Estimates, from a fitted model

For each compound: ML-estimated melting point T_m [K]; ML-estimated modulus of compression [GPa]; ML-estimated enthalpy of formation ΔH_f [eV/atom]; ML-estimated thermal conductivity [W/(cm K)]; ML-estimated Youngs modulus [GPa]
V$_2$SnS | 1506, 116, -0.59, 0.08, 123
K2ZnCo2Br4Cl4 | 659, 15.7, -1.4, 0.008, 18.3
K$_3$ScCl$_6$ | 954, 17.6, -2.4, 0.014, 23.9
Os$_3$Fe$_2$S$_2$ | 1617, 192, -0.15, 0.051, 188
Tl3SbCl6 | 562, 18.2, -1.0, 0.0033, 18.3
V3Rh2 | 1732, 220, -0.27, 0.12, 222
EuScSi4N7 | 2217, 188, -1.5, 0.09, 297
PtF2 | 1049, 106, -1.2, 0.09, 64
LuBr3 | 1227, 17.7, -2.1, 0.015, 24.0
Mg$_2$Cr | 1153, 54, 0.08, 0.12, 79
CoI$_3$ (space group C2/m) | 555, 14.0, -0.27, 0.011, 20.7
TeAs$_2$ | 787, 45.8, -0.06, 0.018, 65
ScMo$_7$ | 2383, 223, -0.04, 0.78, 250
NaInF$_4$ | 1100, 63, -2.9, 0.029, 68
Sr2Ca(NO3)2 | 1173, 54, -1.9, 0.018, 63
TiPb$_3$ | 885, 56, -0.08, 0.09, 42.9
ordered K$_{0.5}$Na$_{0.5}$Cl | 949, 21.3, -2.2, 0.038, 29.4
YAu$_2$ | 1808, 109, -0.8, 0.55, 123
In$_7$S$_{10}$ | 1317, 61, -0.74, 0.025, 56
EuNbCl$_7$ | 680, 18.8, -1.9, 0.009, 25.8
PbClBr | 700, 30.4, -1.1, 0.0051, 27.2
ClF$_5$ | 163, 8.1, -0.71, 0.011, 13.1
Cs10Ni3Cl16 | 808, 14.1, -1.9, 0.0061, 16.1
Yb$_2$AgB$_5$O$_{11}$ | 1602, 140, -2.9, 0.051, 168
B$_9$Ni$_2$ | 1707, 219, -0.14, 0.39, 359
Sc$_2$C$_3$ | 2150, 161, -0.47, 0.10, 226
CeB5 | 2918, 177, -0.60, 0.43, 294
Na$_3$BiSe$_3$ | 966, 24.1, -0.9, 0.0067, 33.7
NdSc | 1339, 42.2, -0.09, 0.11, 55
Zn3Ir4O6F6 | 1361, 152, -1.5, 0.044, 131
NaSmHBrO$_4$ | 1034, 54, -1.8, 0.011, 61
K$_{0.96}$Cs$_{0.04}$I | 924, 12.0, -1.7, 0.020, 14.3